interface between Ti3V and a-SiO2 | ML-DFT-r2SCAN (remark: a learned potential made the glass) | W_sep (unrelaxed) 3.43 J m⁻²
interface between RuW and a-SiO2 | ML-DFT-r2SCAN (remark: a learned potential made the glass) | W_sep (unrelaxed) 1.20 J m⁻²
crystalline Mo3ScN4 on amorphous ZrO2 | ML-DFT-r2SCAN (remark: a learned potential made the glass) | W_sep (unrelaxed) 2.30 J m⁻²
interface between ScY and a-SiO2 | ML-DFT-r2SCAN (remark: a learned potential made the glass) | W_sep (unrelaxed) 3.86 J m⁻²
interface between largely disordered Zr3Rh and a-Al2O3, interfacial oxygen 7 nm⁻² | ML-DFT-r2SCAN (remark: a learned potential made the glass) | W_sep (unrelaxed) 3.01 J m⁻²
interface between Au3Ti and a-ZrO2 | ML-DFT-r2SCAN (remark: a learned potential made the glass) | W_sep (unrelaxed) 2.09 J m⁻²
interface between NbNi and a-ZrO2, interfacial oxygen 4.5 nm⁻² | ML-DFT-r2SCAN (remark: a learned potential made the glass) | W_sep (unrelaxed) 3.46 J m⁻²
interface between crystalline Ga and a-Al2O3, interfacial oxygen 2 nm⁻² | ML-DFT-r2SCAN (remark: a learned potential made the glass) | W_sep (unrelaxed) 1.55 J m⁻²
interface between crystalline TaWN2 and a-ZrO2 | ML-DFT-r2SCAN (remark: a learned potential made the glass) | W_sep (unrelaxed) 1.37 J m⁻²
interface between CaAg and a-HfO2 | ML-DFT-r2SCAN (remark: a learned potential made the glass) | W_sep (unrelaxed) 2.44 J m⁻²
interface between MgPt and a-Al2O3 | ML-DFT-r2SCAN (remark: a learned potential made the glass) | W_sep (unrelaxed) 1.90 J m⁻²
interface between crystalline In3Ir and a-HfSiO4 | ML-DFT-r2SCAN (remark: a learned potential made the glass) | W_sep (unrelaxed) 0.41 J m⁻²
Zn3Ir on amorphous HfSiO4 | ML-DFT-r2SCAN (remark: a learned potential made the glass) | W_sep (unrelaxed) 0.73 J m⁻²
interface between crystalline TaZrN2 and a-HfO2 | ML-DFT-r2SCAN (remark: a learned potential made the glass) | W_sep (unrelaxed) 1.23 J m⁻²
FeRu on amorphous Al2O3 | ML-DFT-r2SCAN (remark: a learned potential made the glass) | W_sep (unrelaxed) 1.60 J m⁻²
interface between Ti3Nb and a-HfSiO4 | ML-DFT-r2SCAN (remark: a learned potential made the glass) | W_sep (unrelaxed) 3.11 J m⁻²
Re3Ag on amorphous ZrO2 | ML-DFT-r2SCAN (remark: a learned potential made the glass) | W_sep (unrelaxed) 1.13 J m⁻²
interface between FeIr and a-ZrO2 | ML-DFT-r2SCAN (remark: a learned potential made the glass) | W_sep (unrelaxed) 2.20 J m⁻²
Ir3Al on amorphous HfO2 | ML-DFT-r2SCAN (remark: a learned potential made the glass) | W_sep (unrelaxed) 2.59 J m⁻²
interface between crystalline Ta3Zr and a-HfO2 | ML-DFT-r2SCAN (remark: a learned potential made the glass) | W_sep (unrelaxed) 3.39 J m⁻²
largely disordered CaMo on amorphous ZrO2 | ML-DFT-r2SCAN (remark: a learned potential made the glass) | W_sep (unrelaxed) 3.84 J m⁻²
HfMn on amorphous SiO2 | ML-DFT-r2SCAN (remark: a learned potential made the glass) | W_sep (unrelaxed) 2.58 J m⁻²
RuOs on amorphous ZrO2 | ML-DFT-r2SCAN (remark: a learned potential made the glass) | W_sep (unrelaxed) 2.28 J m⁻²
interface between CuZr and a-HfO2 | ML-DFT-r2SCAN (remark: a learned potential made the glass) | W_sep (unrelaxed) 3.30 J m⁻²
interface between Al3Be and a-SiO2 | ML-DFT-r2SCAN (remark: a learned potential made the glass) | W_sep (unrelaxed) 1.03 J m⁻²
interface between Ta3Ca and a-ZrO2 | ML-DFT-r2SCAN (remark: a learned potential made the glass) | W_sep (unrelaxed) 2.96 J m⁻²
Sb on amorphous Al2O3 | ML-DFT-r2SCAN (remark: a learned potential made the glass) | W_sep (unrelaxed) 0.23 J m⁻²
Tc3Fe on amorphous ZrO2 | ML-DFT-r2SCAN (remark: a learned potential made the glass) | W_sep (unrelaxed) 2.71 J m⁻²
interface between crystalline Ni3Sn and a-ZrO2, interfacial oxygen 7 nm⁻² | ML-DFT-r2SCAN (remark: a learned potential made the glass) | W_sep (unrelaxed) 2.36 J m⁻²
Cd3Ru on amorphous ZrO2 with 4.5 O/nm² between them | ML-DFT-r2SCAN (remark: a learned potential made the glass) | W_sep (unrelaxed) 2.49 J m⁻²
interface between crystalline NbRu and a-HfO2 | ML-DFT-r2SCAN (remark: a learned potential made the glass) | W_sep (unrelaxed) 3.18 J m⁻²
interface between crystalline ZrTaN2 and a-ZrO2, interfacial oxygen 7 nm⁻² | ML-DFT-r2SCAN (remark: a learned potential made the glass) | W_sep (unrelaxed) 4.80 J m⁻²